# Neural-network predictions for materials that may not exist (not simulated directly)

At the ML-DFT (r2SCAN) level, amorphous SiO₂/HfO₂ with a mixed-oxide dipole layer (50% Be, 50% Ti, 3.6×10¹⁴ cations/cm²) (remark: a learned potential made the glass; this method failed a lab check; the HfO2 is largely crystalline) shows a threshold voltage shift of 0.030 V.
At the ML-DFT (r2SCAN) level, a stack with Ni oxide between amorphous SiO₂ and amorphous HfO₂ at a coverage of 10.9×10¹⁴ cations/cm² (remark: a learned potential made the glass; this method failed a lab check; the HfO2 is largely crystalline) shows a threshold voltage shift of -0.438 V.
According to ML-DFT (r2SCAN), a-SiO₂/(Tl,Sr)Ox/a-HfO₂ (Tl:Sr = 75:25 in the interlayer) (remark: a learned potential made the glass; this method failed a lab check; the HfO2 is largely crystalline) has a threshold voltage shift of -1.179 V.
According to ML-DFT (r2SCAN), a-SiO₂/(Ba,Tc)Ox/a-HfO₂ (Ba:Tc = 50:50 in the interlayer) (remark: a learned potential made the glass; this method failed a lab check; the HfO2 is largely crystalline) has a threshold voltage shift of -0.876 V.
According to ML-DFT (r2SCAN), amorphous SiO₂/HfO₂ with a mixed-oxide dipole layer (50% Pm, 50% Ra, 3.6×10¹⁴ cations/cm²) (remark: a learned potential made the glass; this method failed a lab check; the HfO2 is largely crystalline) has a threshold voltage shift of -0.862 V.
At the ML-DFT (r2SCAN) level, a-SiO₂/(Rb,Ca)Ox/a-HfO₂ (Rb:Ca = 75:25 in the interlayer) (remark: a learned potential made the glass; this method failed a lab check; the HfO2 is largely crystalline) shows a threshold voltage shift of -1.921 V.
At the ML-DFT (r2SCAN) level, a-SiO₂/(Th,Sc)Ox/a-HfO₂ (Th:Sc = 75:25 in the interlayer) (remark: a learned potential made the glass; this method failed a lab check; the HfO2 is largely crystalline) shows a threshold voltage shift of -0.336 V.
According to ML-DFT (r2SCAN), a-SiO₂/(Y,Tb)Ox/a-HfO₂ (Y:Tb = 75:25 in the interlayer) (remark: a learned potential made the glass; this method failed a lab check; the HfO2 is largely crystalline) has a threshold voltage shift of -0.396 V.
According to ML-DFT (r2SCAN), a-SiO₂/(Al,Y)Ox/a-HfO₂ (Al:Y = 50:50 in the interlayer) (remark: a learned potential made the glass; this method failed a lab check; the HfO2 is largely crystalline) has a threshold voltage shift of -0.171 V.
According to ML-DFT (r2SCAN), an amorphous SiO₂–HfO₂ dielectric stack incorporating an interlayer of radium oxide (remark: a learned potential made the glass; this method failed a lab check; the HfO2 is largely crystalline) has a threshold voltage shift of -1.120 V.
According to ML-DFT (r2SCAN), a-SiO₂/(W,Li)Ox/a-HfO₂ (W:Li = 75:25 in the interlayer) (remark: a learned potential made the glass; this method failed a lab check; the HfO2 is largely crystalline) has a threshold voltage shift of -0.494 V.
According to ML-DFT (r2SCAN), a-SiO₂/(Si,Ti)Ox/a-HfO₂ (Si:Ti = 75:25 in the interlayer) (remark: a learned potential made the glass; this method failed a lab check; the HfO2 is largely crystalline) has a threshold voltage shift of -0.075 V.